Estimates for ideal, clean interfaces

With ML-predicted r2SCAN+rVV10, we obtain for tetragonal AlInP2(100) [zincblende (110)] grown on orthorhombic LaCrO3(001) a work of separation (WoS) of 2.1 J/m². Calculations on cubic Ti2C(111) grown on monoclinic Ga4GeO8(20-1) with ML-predicted r2SCAN+rVV10 (remark: this method failed a lab check: work of separation) yield a work of separation (WoS) of 4.17 J/m². With ML-predicted r2SCAN+rVV10, we obtain for Im-3m W(110) on Pnma PrScO3(100) (remark: this method failed a lab check: work of separation) a work of separation (WoS) of 2.18 J/m². With ML-predicted r2SCAN+rVV10, we obtain for hexagonal Pr(0001) grown on cubic LaTe(100) a work of separation (WoS) of 1.24 J/m². With ML-predicted r2SCAN+rVV10, we obtain for Pm-3m Cu3Au(111) on P63/mmc Pt2B(10-10) a work of separation (WoS) of 2.88 J/m². Calculations on Co(0001) on Pd-ended PdCoO2(0001) with ML-predicted r2SCAN+rVV10 (remark: this method has passed no lab check, and failed one on pairs that react) yield an interfacial cleavage energy of 4.91 J/m². With ML-predicted r2SCAN+rVV10, we obtain for Cmcm AgCuS(010) on Fd-3m Ge(110) a work of separation (WoS) of 1.41 J/m². Calculations on C2/c Cu6Sn5(110) on Pm-3m ScRh3(110) with ML-predicted r2SCAN+rVV10 yield a work of separation (WoS) of 3.61 J/m². Calculations on Fm-3m TiC(100) on Fm-3m SrS(100) with ML-predicted r2SCAN+rVV10 (remark: this method failed a lab check: work of separation) yield a work of separation (WoS) of 0.68 J/m². Calculations on cubic YbHg(110) grown on hexagonal Ti(10-11) with ML-predicted r2SCAN+rVV10 yield a work of separation (WoS) of 2.59 J/m². Calculations on F-43m BeS(100) on Immm Na2PtO2(010) with ML-predicted r2SCAN+rVV10 yield a work of separation (WoS) of 1.45 J/m². Calculations on monoclinic HfZrO4(10-2) [ferroelectric hafnia (210)] grown on rhombohedral Fe2O3(01-12) with ML-predicted r2SCAN+rVV10 yield a work of separation (WoS) of 1.85 J/m². With ML-predicted r2SCAN+rVV10, we obtain for hexagonal Tc(10-10) grown on hexagonal Ta4AlC3(0001) a work of separation (WoS) of 5.4 J/m². With ML-predicted r2SCAN+rVV10, we obtain for Fd-3m YRh2(111) on P4/nmm CaHBr(001) (remark: this method failed a lab check: work of separation) a work of separation (WoS) of 0.67 J/m². Calculations on P63mc GaN(10-10) on R-3c NdAlO3(10-11) with ML-predicted r2SCAN+rVV10 yield a work of separation (WoS) of 1.46 J/m². With ML-predicted r2SCAN+rVV10, we obtain for cubic Rh(111) grown on cubic ZnSe(111)A (remark: this method failed a lab check: work of separation) a work of separation (WoS) of 1.56 J/m².